| crystal | space group | case | functional | remark | result |
|---|---|---|---|---|---|
| La4AlSi | R3m, rhombohedral | - | ML-DFT-PBEsol | - | formation energy -0.3 eV per atom |
| NaCrO2(CO3) | P63/mmc | - | ML-DFT-r2SCAN | - | hole mass 7 m_e |
| SiO2/HfO2 (amorphous, oxide dipole layer with Sn/Te = 50/50) | - | - | ML-DFT-r2SCAN | a learned potential made the glass; this method failed a lab check; the HfO2 is largely crystalline | threshold shift -0.41 V |
| ZrOF2 (zirconyl fluoride) | C2, monoclinic | absolute temperature 300 K | ML-r²SCAN+rVV10 | - | isotopically pure lattice thermal conductivity 4 W/(m K) |
| CsVBiBr2F9 | P1 | - | ML-r²SCAN+rVV10 | - | electron effective mass 13 electron masses |
| SrCa3Si4 | Pmm2 | - | ML-DFT-r2SCAN | - | formation energy -0.6 eV per atom |
| cubic Al(110) on top of cubic Mo(100) | - | - | ML-r²SCAN+rVV10 | this method failed a lab check | work of separation 4.4 J/m² |
| FeSeS | Pmn2_1, orthorhombic | - | ML-r²SCAN+rVV10 | - | shear modulus 119 GPa |
| LaN | P63mc | La migration by the interstitial mechanism, charge: 3, path: the easiest | ML-r²SCAN on a learned potential's paths | - | migration barrier 0.8 eV |
| Th4Zr2AuC4 | C222_1, orthorhombic | - | ML-r²SCAN+rVV10 | - | shear modulus 58 GPa |
| orthorhombic Ba3GeO(010) on top of tetragonal HgCdTe2(001) [zincblende (100)] | - | - | ML-r²SCAN+rVV10 with HSE06 band edges | - | valence offset (film less substrate) 0.8 eV |
| amorphous (SiO2)0.69(TiO2)0.31 | - | - | ML-r²SCAN+rVV10 | a learned potential made the glass | density 2.5 g/cm³ |
| Ra3TiSn2O9 | C2221 | Ti vacancy | ML-r²SCAN with HSE06 band edges | further charges may be stable | transition level above valence band (+1/0) 1.0 eV |
| Zn5Al2S8 | I-4m2, tetragonal | - | ML-HSE06 with spin-orbit coupling where it matters, averaged at 300 K, over all directions | - | mean hole mass in HSE06 1.1 mₑ |
| a-ZrO2 covered by crystalline NiW | - | - | ML-DFT-r2SCAN | a learned potential made the glass; this method failed a lab check | effective work function 4.1 eV |
| monolayer MoS2 on Pt(110) | - | - | ML-r²SCAN+rVV10 with HSE06 band edges | this method failed a lab check | electron barrier 0.9 eV |